# Output of a DFT surrogate

Q: What does ML-r2SCAN+rVV10 give for Pd(111) in contact with SnO<sub>2</sub>(100) (remark: this method failed a lab check)?
A: The interfacial work of separation is 1.37 J/m^2.

Q: What does ML-HSE06 with spin–orbit coupling give for the AlGaSb (Al fraction 0.125)/Hg<sub>0.1875</sub>Zn<sub>0.8125</sub>Se<sub>0.0625</sub>Te<sub>0.9375</sub> interface, strained to GaSb (001) (remark: this method failed a lab check)?
A: The conduction band offset (second layer relative to the first layer) is 0.13 eV.

Task: estimate the ML-r2SCAN result for the (001) surface of YGaO<sub>3</sub> (yttrium gallium oxide) (#62).
Answer: ionization potential 6.28 eV

Q: What does an ML model of a dielectric-dependent hybrid with spin–orbit coupling give for Na0.5Ag0.5SbO3/SrHf0.5Ti0.5O3 on SrTiO3(001) (remark: this method failed a lab check)?
A: The conduction band offset (second layer relative to the first layer) is 2.61 eV.